Rough figures, taken from calculations and perturbed at random

Compound & Space group & Case & Functional & Remark & Result \\
\hline
HfZrO4 & Pc & Al_Zr-F_O complex, an ordered alloy & approximate HSE06 & the host may rearrange around Al_Zr(+1) & binding energy for E_F pinned at the host's own trapped hole's level -0.2 eV \\
tetragonal SrTiO3 & I4/mcm & nearest-neighbour pair of the Sr monovacancy and a single Sr vacancy & approximate HSE06 & sensitive to the host's soft mode; the perfect host can distort, which the reference lacks; v_Sr–v_Sr(-4) may not be converged & binding energy with the Fermi level at the conduction band's bottom -0.07 eV \\
α-quartz SiO2 & P3221 & Sn at a site normally held by Si immediately neighbouring the B_Si substitutional defect & approximate HSE06 & the host may rearrange around B_Si–Sn_Si(-3); B_Si–Sn_Si(-3) may not be converged & binding energy (positive if they attract) (Fermi level at the conduction band's bottom) 0.19 eV \\
wurtzite GaN & - & Fe replacing a Ga atom paired with Mg in place of one Ga atom & approximate HSE06 & - & binding energy (positive if they attract) (between neutral defects) 0.79 eV \\
hafnon, HfSiO4 & - & Si substituting for Hf with the Al-on-Si substitution as its nearest neighbour & approximate HSE06 & Al_Si–Si_Hf can rearrange into a lower defect & charge-neutral pair binding energy 1.23 eV \\
4H-SiC & P63mc & single Ti atom replacing Si next to the As-on-Si substitution & approximate HSE06 & - & binding energy (positive if they attract) (As_Si(+1) + Ti_Si(-1) → As_Si–Ti_Si(0)) 0.59 eV \\
cubic In2O3 & - & Al_In substitution next to substitutional N on the O sublattice & approximate HSE06 & the host may rearrange around Al_In–N_O(+5); Al_In–N_O(+5) may not be converged & binding energy (positive if they attract) (Al_In(+1) + N_O(+4) → Al_In–N_O(+5)) 0.8 eV \\
monoclinic ZrO2 & - & Hf on the Zr sublattice directly beside Ca occupying one Zr site & approximate HSE06 & the host may rearrange around Ca_Zr–Hf_Zr(0); the host may rearrange around Ca_Zr(0) & binding energy (Fermi level at the host's own trapped hole's level) -0.19 eV \\
α-Al2O3 & R-3c & Ca on Al's site next to Hf on Al's site & approximate HSE06 & - & pair binding energy for a Fermi level at mid-gap 0.66 eV \\
InGaZnO4 & P2/m & nearest-neighbor pair of a Si_Ga substitution and Mg substituting for Zn, an ordered alloy & approximate HSE06 & - & Fermi-level-dependent binding energy at the conduction band's bottom 0.06 eV \\
Si-I & - & nearest-neighbor pair of In in place of one Si atom and Bi substituting for Si & approximate HSE06 & - & binding energy (Fermi level at the conduction band's bottom) 0.77 eV \\
monoclinic Ga2O3 & - & S_O-H_i complex & approximate HSE06 & - & energy released by the reaction S_O(+2) + H_i(+1) → S_O–H_i(+3) -0.33 eV \\
monoclinic HfO2 & - & In on Hf's site next to Si on Hf's site & approximate HSE06 & - & energy released by the reaction In_Hf(-1) + Si_Hf(+1) → In_Hf–Si_Hf(0) 1.1 eV \\
bulk 2H-MoS2 & - & C at a S site paired with a Re atom occupying a Mo site & approximate HSE06 & the donor level of Re_Mo is probably too deep & energy lowering upon pairing, C_S(-1) + Re_Mo(0) → C_S–Re_Mo(-1) 0.97 eV \\
zircon, ZrSiO4 & - & complex of a N_O substitution and substitutional nitrogen on the oxygen sublattice & approximate HSE06 & the host may rearrange around N_O–N_O(+3) & pair binding energy at total charge +3 3.66 eV \\
wurtzite ZnO & P63mc & Cu atom occupying a Zn site next to a Zn vacancy & approximate HSE06 & - & pair binding energy at total charge -1 0.27 eV \\
zinc-blende InP & - & Mg on In's site next to a vacancy of In & approximate HSE06 & Mg_In–v_In(0) can rearrange into a lower defect; the host may rearrange around Mg_In–v_In(0); Mg_In–v_In can rearrange into a lower defect; v_In(0) can rearrange into a lower defect; the host may rearrange around v_In(0); v_In can rearrange into a lower defect & binding energy for all-neutral constituents 2.1 eV \\
β-Si3N4 & - & Si substituting for N next to Si replacing a N atom & approximate HSE06 & - & binding energy evaluated at the valence band's top -0.47 eV \\
3C-GaP & - & O occupying one P site paired with substitutional N on the P site at nearest-neighbour distance & approximate HSE06 & - & complex binding energy, N_P(0) + O_P(0) → N_P–O_P(0) 0.32 eV \\
zinc-blende BAs & - & Be occupying one B site and a vacant B site side by side & approximate HSE06 & - & binding energy associated with Be_B(-1) + v_B(0) + h⁺ → Be_B–v_B(0) 0.22 eV \\
wurtzite BeO & P63mc & B_Be-F_O complex & approximate HSE06 & B_Be–F_O can rearrange into a lower defect & defect-pair binding energy for B_Be(-1) + F_O(0) → B_Be–F_O(-1) 2.09 eV \\
germanium & - & nearest-neighbour pair of Al at a site normally held by Ge and interstitial F & approximate HSE06 & - & binding energy (positive if they attract) (between neutral defects) 1.58 eV \\
bixbyite Sc2O3 & - & N at an O site paired with a missing O atom & approximate HSE06 & - & equilibrium binding energy at the conduction band's bottom -0.1 eV \\
C-type Y2O3 & - & vacancy of O next to interstitial H & approximate HSE06 & - & binding energy (positive if they attract) (v_O(-1) + H_i(-1) → v_O–H_i(-2)) 0.08 eV \\